Machine-learning estimates (not calculations):

We ran ML-r2SCAN on Ca8SeO7 (space group Pmc21) and found that its F_vib(50 K) is 50.8 meV/atom.
We ran ML-r2SCAN on Pt2TcO6 (space group P-31m) and found that its F_vib(50 K) is 75.5 meV/atom.
We ran ML-r2SCAN on Ba10Hg5Ge6P18 (space group Pbam) and found that its F_vib(50 K) is 30.2 meV/atom.
We ran ML-r2SCAN on La6N5 (space group P-3m1) and found that its F_vib(50 K) is 36.8 meV/atom.
When TbHf2F11 (space group Ibam) is calculated with ML-r2SCAN, the F_vib(50 K) is 50.6 meV/atom.
We ran ML-r2SCAN on KGaAsH (space group Pccn) and found that its F_vib(50 K) is 64.4 meV/atom.
We ran ML-r2SCAN on FePdSbO6 (space group P312) and found that its F_vib(50 K) is 73.9 meV/atom.
We ran ML-r2SCAN on LaAgBi6PdAu (space group I2_13) and found that its F_vib(50 K) is 11.6 meV/atom.
We ran ML-r2SCAN on CuAlOTe (space group I2_12_12_1) and found that its F_vib(50 K) is 45.4 meV/atom.
We ran ML-r2SCAN+U on FeBiMoO6 (space group P42nm) and found that its F_vib(50 K) is 61.8 meV/atom.
When K9Rb3Hf5Zr15Bi4 (space group Pnnm) is calculated with ML-r2SCAN, the F_vib(50 K) is 19.1 meV/atom.
When Mg14CoFeO16 (space group P4/mmm) is calculated with ML-r2SCAN, the F_vib(50 K) is 71.8 meV/atom.
When SnBiVO5 (space group Cmm2) is calculated with ML-r2SCAN, the F_vib(50 K) is 61.9 meV/atom.
When Mg2Zn3Ga4Rh5 (space group Ama2) is calculated with ML-r2SCAN, the F_vib(50 K) is 31.0 meV/atom.
When ZrTiAs2 (space group P-6m2) is calculated with ML-r2SCAN, the F_vib(50 K) is 35.6 meV/atom.
When Ni3CuC (space group Pm-3m) is calculated with ML-r2SCAN, the F_vib(50 K) is 48.7 meV/atom.
We ran ML-r2SCAN on Sr7Sb2O12 (space group R32) and found that its F_vib(50 K) is 53.3 meV/atom.
When TlB5O9 (space group P2_1/c) is calculated with ML-r2SCAN, the F_vib(50 K) is 120.0 meV/atom.
We ran ML-r2SCAN on CsSb4F13 (space group I-4) and found that its F_vib(50 K) is 41.5 meV/atom.
We ran ML-r2SCAN+rVV10 on In2SnSe (space group I-42d) and found that its F_vib(50 K) is 19.7 meV/atom.
When BaFeS(BS3) (space group Pnma) is calculated with ML-r2SCAN+U, the F_vib(50 K) is 48.8 meV/atom.
We ran ML-r2SCAN on Cu2GeF6 (space group P321) and found that its F_vib(50 K) is 47.8 meV/atom.
We ran ML-r2SCAN on CsScSe2 (space group R3m) and found that its F_vib(50 K) is 22.6 meV/atom.
When NaHg2O2F (space group P6_222) is calculated with ML-r2SCAN, the F_vib(50 K) is 40.5 meV/atom.
When LaPO3 (space group P2_1/m) is calculated with ML-r2SCAN, the F_vib(50 K) is 72.8 meV/atom.
We ran ML-r2SCAN on BaPdGe3 (space group I4mm) and found that its F_vib(50 K) is 22.6 meV/atom.
We ran ML-r2SCAN on Mn2Zn (space group I4/mmm) and found that its F_vib(50 K) is 30.4 meV/atom.
When Mg8Sn2Bi (space group C2/m) is calculated with ML-r2SCAN, the F_vib(50 K) is 26.9 meV/atom.
We ran ML-r2SCAN on ZnHgAs2O7 (space group P-1) and found that its F_vib(50 K) is 68.5 meV/atom.
When BiScGe2O7 (space group C2) is calculated with ML-r2SCAN, the F_vib(50 K) is 68.0 meV/atom.
When MgMnO3 ilmenite is calculated with ML-r2SCAN+U, the F_vib(50 K) is 79.8 meV/atom.
When Hf6O (space group P-31m) is calculated with ML-r2SCAN, the F_vib(50 K) is 29.5 meV/atom.